Approximate values from a learned model for possibly hypothetical materials.

[ML-r2SCAN+rVV10] cubic BaS(100)/trigonal CaMg2Sb2(10-11) stack (remark: this method failed a lab check): work of separation = 0.7 J/m²
[ML-DFT-r2SCAN] Nb3IrB4 (P-6m2, No. 187): compression modulus = 279 GPa
[ML-DFT-r2SCAN] (001)-oriented Hf7Zr3O20 surface (P-1, No. 2): ionization potential = 7.2 eV
[ML-DFT-r2SCAN] Y2Mg3Pd2 (C2/m, No. 12): free-carrier plasma frequency = 4.0 eV
[ML-DFT-r2SCAN] Ra3Sr3Lu2Ti2Al2O16 (Pc, No. 7), temperature: 300: directionally averaged lattice thermal conductivity κl at 300 K for a monoisotopic composition (Peierls–Boltzmann equation, r2SCAN) = 1.7 W/m·K
[ML-DFT-r2SCAN] FeGeSbO6 (I-4m2), (112) surface, from the bulk band edges: ionization potential = 8.0 eV
[ML-r2SCAN+rVV10] amorphous Hf79Si21 oxynitride with 51% N (remark: a learned potential made the glass): formation energy E_f = -2.5 eV per atom
[ML-r2SCAN+rVV10] amorphous Si79Pd12C9 at 2.364 g/cm³ (remark: a learned potential made the glass): Young's modulus (Y) = 120 GPa
[ML-r2SCAN, from the Fermi surface] Hf3As2 (Pnma): average unscreened plasma frequency = 2.3 eV
[ML-r2SCAN+rVV10 with HSE06 band edges] Fm-3m Pt(111) on P-421m BaS3(001) (remark: this method failed a lab check): Schottky barrier to the conduction band = 1.1 eV
[ML-r2SCAN+rVV10 with HSE06 band edges] CuPd(110) bonded to Al-ended LiAlO2(101): Schottky barrier to the conduction band = 3.6 eV
[ML-DFT-r2SCAN] (102)-oriented Li2InGaS4 surface (I-4, No. 82), from the bulk band edges: ionization potential = 6.7 eV
[ML-r2SCAN+rVV10] cubic PbS(100)/tetragonal Ba2OTe(001) stack (remark: this method failed a lab check): work of separation = 0.5 J/m²
[ML-DFT-r2SCAN] CBrF3 (P21/c): high-frequency dielectric constant ε∞ (r2SCAN) = 2.2
[ML-DFT-r2SCAN] GaP(001) contacted by Ni: interfacial energy γ = 0.2 J/m²
[ML-r2SCAN+rVV10 with HSE06 band edges] orthorhombic Sb2S3(100) grown on cubic InSb(110), lattice match 3: VBM of Sb2S3 relative to InSb = -1.3 eV
[ML-DFT-r2SCAN] crystalline Ta3WN4 on amorphous HfO2 with 7 O/nm² between them (remark: a learned potential made the glass): unrelaxed interfacial separation energy per unit area = 4.3 J/m²
[ML-r2SCAN+rVV10] cubic BaSnO3(110)/cubic GaAs(111)A stack, lattice match 2 (remark: this method failed a lab check): work of separation = 1.4 J/m²
[ML-DFT-r2SCAN] ZnIrIn (Pmmm, No. 47), V_In[0] center, In-rich limit: defect formation enthalpy ΔHf = 2.2 eV
[ML-r2SCAN+rVV10] (011)-oriented TlSc2F7 surface (Imm2, No. 44): surface energy per unit area = 0.6 J/m²
[ML-DFT-r2SCAN] amorphous SiO2/HfO2 with an oxide layer of 75% In and 25% Ra (remark: a learned potential made the glass; this method failed a lab check; the HfO2 is largely crystalline): shift in threshold voltage = -0.57 V
[ML-r2SCAN+rVV10] Ba6GePbS10 (Pnma, No. 62): electron band mass = 0.9 m_e
[ML-r2SCAN+rVV10] MgGaSbTe (R3m), at 300 K: lattice thermal conductivity without isotope scattering = 15 W/m·K
[ML-DFT-r2SCAN] amorphous Si61K21B18 oxide (remark: a learned potential made the glass): static dielectric constant ε0 = 5.0
[ML-r2SCAN with HSE06 band edges] La2Sb on diamond(001) (remark: this method failed a lab check): Schottky barrier to the conduction band = 4.2 eV
[ML-DFT-r2SCAN] amorphous Fe60B23Co17 (remark: a learned potential made the glass): formation energy E_f = 0.0 eV per atom
[ML-DFT-r2SCAN] Ag3Sn5Sb (P2/m, No. 10): free-carrier plasma frequency = 5.7 eV
[ML-r2SCAN+rVV10] Nb2Ni7Ge7SeS9 (Pbca, No. 61): E_f = -0.5 eV per atom
[ML-r2SCAN+rVV10] C10H15Cl (P-1, No. 2): E_f = -0.1 eV per atom
[ML-DFT-r2SCAN] (10-10)-oriented Zn3Sn surface (P63/mmc, No. 194): ΔE_O* (r2SCAN) = 0.4 eV
[ML-r2SCAN with HSE06 band edges] H-terminated diamond(001) contacted by NbO (remark: this method failed a lab check): Schottky barrier to the conduction band = 4.7 eV
[ML-DFT-HSE06] Fe16Nb31VO96 (P1): estimated Eg = 2.0 eV